a-GeSbSe (atomic ratio Ge:Sb:Se = 5:18:77); ML-r2SCAN with HSE06's shift (remark: a learned potential made the glass; this method failed a lab check); estimated E_g (Tauc) 1.26 eV
amorphous Sb34Ge10Te56; ML-r2SCAN+rVV10 (remark: a learned potential made the glass); E 21.4 GPa
NiGaFe2Ir2Al2 in P-4m2; ML-r2SCAN; shear elastic modulus 72 GPa
Ca(OCN)2 in C2/c, No. 15, oxygen antisite on the nitrogen site; ML-r2SCAN with HSE06 band edges (remark: further charges may be stable); E(0/1+) - E_VBM 3.59 eV
Be2GeON2 in C2/c, No. 15, at 300 K; ML-r2SCAN; κ_L (isotopically pure) 58 W/mK
Te10IrRu in C2/m; ML-r2SCAN+rVV10; enthalpy of formation -0.12 eV per atom
GaAs0.3125Sb0.6875/AlAs heterojunction on a (001) GaAs substrate; ML-HSE06+SOC (remark: this method failed a lab check); valence band offset ΔE_v (positive if lower in AlAs) 1.48 eV
In0.0625Ga0.9375As/In0.1875Al0.8125As0.3125P0.6875 heterojunction on a (001) GaAs0.3125P0.6875 substrate; ML-HSE06+SOC (remark: this method failed a lab check); conduction band offset ΔE_c (positive if lower in In0.0625Ga0.9375As) -0.23 eV
Ag2InTe3 in Imm2; ML-r2SCAN+rVV10; enthalpy of formation -0.17 eV per atom
cubic NiAl(110) on top of orthorhombic Na2PtO2(001); ML-r2SCAN+rVV10 (remark: this method failed a lab check); work of interfacial separation 0.67 J m-2
PtSi/F-terminated diamond(001) interface; ML-r2SCAN with HSE06 band edges (remark: this method failed a lab check); electron injection barrier 1.60 eV
RaGa4O7 in Pnma; ML-r2SCAN (remark: without LO-TO splitting); maximum zone-center phonon frequency (no LO-TO splitting) 840 cm-1